Estimates, from a fitted model

Columns: ML-estimated bandgap [electron volts]; ML-estimated bulk modulus [gigapascals]; ML-estimated melting point [kelvin]
Sr3InIS4 is 3.1, 41.4, 1560
Ca(BiSe2)2 is 0.61, 43.5, 1213
K3AlSi2O7 is 6.3, 65, 1480
Na0.74Li0.26SbSe2 is 1.3, 26.3, 826
Al0.84In0.16N is 4.5, 186, 2326
ZrFe0.17SeS (P-3m1) is 0.60, 46.1, 1528
CdAg0.08Cu1.92SnSe4 is 0.9, 58, 1027
Ba0.8Sn0.2Te0.5Se0.35S0.15 is 1.7, 35.0, 1546